Estimated by a model fitted to DFT

Task: estimate the estimated r2SCAN+rVV10 result for K(111) (Im-3m)/AuZn(111) (Pm-3m).
Answer: work of separation 1.4 J/m²

Q: What does estimated r2SCAN+rVV10 give for HfRu(110) (Pm-3m)/ZnGeN2(010) (Pna2_1) (remark: this method failed a lab check: work of separation)?
A: The work of separation is 3.1 J/m².

Task: estimate the estimated r2SCAN+rVV10 result for HoRh(110) (Pm-3m)/Mg(10-11) (P6_3/mmc).
Answer: work of separation 1.9 J/m²

Q: What does estimated r2SCAN+rVV10 give for PbS(100) (Fm-3m)/Si3N4(10-10) (P6_3/m)?
A: The work of separation is 1.3 J/m².

Task: estimate the estimated r2SCAN+rVV10 result for Cr3C(001) (Pnma)/Cu(100) (Fm-3m).
Answer: work of separation 4.2 J/m²

Q: What does estimated r2SCAN+rVV10 give for RuB2(110) (Pmmn)/BaO(100) (Fm-3m) (remark: this method failed a lab check: work of separation)?
A: The work of separation is 1 J/m².

Q: What does estimated r2SCAN+rVV10 give for PdS(101) (P4_2/m)/Ca3SiO(100) (Pnma)?
A: The work of separation is 2.5 J/m².

Task: estimate the estimated r2SCAN+rVV10 result for P4/mcc NbTe4(100) on I4/m Ti5Se4(110).
Answer: work of separation 0.8 J/m²

Task: estimate the estimated r2SCAN+rVV10 result for Pt3Sn(111)/thortveitite-type Sc2Si2O7(110) (remark: this method failed a lab check: a work of adhesion's change between two substrates).
Answer: work of separation 0.7 J/m²

Task: estimate the estimated r2SCAN+rVV10 result for BaF2(110) (Fm-3m)/NaHF2(11-20) (R-3m).
Answer: work of separation 0.6 J/m²

Q: What does estimated r2SCAN+rVV10 give for HoTl(111) (Pm-3m)/TaB2(10-12) (P6/mmm)?
A: The work of separation is 3.1 J/m².

Task: estimate the estimated r2SCAN+rVV10 result for Fd-3m LaRh2(111) on F-43m InSb(111)A (remark: this method failed a lab check: work of separation).
Answer: work of separation 2 J/m²

Q: What does estimated r2SCAN+rVV10 give for MgAl2O4(110) (Fd-3m)/NaBr(110) (Fm-3m)?
A: The work of separation is 0.7 J/m².

Q: What does estimated r2SCAN+rVV10 give for P63/mmc Ta4AlC3(0001) on Cmcm YGe3(010)?
A: The work of separation is 4.4 J/m².

Task: estimate the estimated r2SCAN+rVV10 result for Rb2O(111) (Fm-3m)/BaSnO3(100) (Pm-3m).
Answer: work of separation 1.2 J/m²

Task: estimate the estimated r2SCAN+rVV10 result for Ca(001) on LaAlO3(10−14) (rhombohedral perovskite structure) (remark: this method failed a lab check: a work of adhesion's change between two substrates).
Answer: work of separation 1.2 J/m²

Q: What does estimated r2SCAN+rVV10 give for VTc(100) (Pm-3m)/Mo3B2(110) (P4/mbm)?
A: The work of separation is 6.4 J/m².

Task: estimate the estimated r2SCAN+rVV10 result for LiPb(11-20) (R-3m)/BaZnF4(010) (Cmc2_1) (remark: this method failed a lab check: work of separation).
Answer: work of separation 0.6 J/m²

Q: What does estimated r2SCAN+rVV10 give for Ag(110) (Fm-3m)/PrB6(111) (Pm-3m)?
A: The work of separation is 1.4 J/m².

Q: What does estimated r2SCAN+rVV10 give for InTe(110) (Fm-3m)/SrTiO3(110) (Pm-3m) (remark: this method failed a lab check: work of separation)?
A: The work of separation is 0.5 J/m².

Q: What does estimated r2SCAN+rVV10 give for Bi(0001) (R-3m)/AgCuS(001) (Cmcm) (remark: this method failed a lab check: work of separation)?
A: The work of separation is 0.6 J/m².

Task: estimate the estimated r2SCAN+rVV10 result for Ta(110)/α-MoB-type WB(110) (remark: this method has passed no lab check, and failed one on pairs that react).
Answer: work of separation 5 J/m²

Task: estimate the estimated r2SCAN+rVV10 result for CaO2(001) (I4/mmm)/LaAlO3(01-12) (R-3c).
Answer: work of separation 0.9 J/m²

Q: What does estimated r2SCAN+rVV10 give for CuAlO2(01-12) (R-3m)/Cu2ZnSiS4(010) (Pmn2_1)?
A: The work of separation is 0.7 J/m².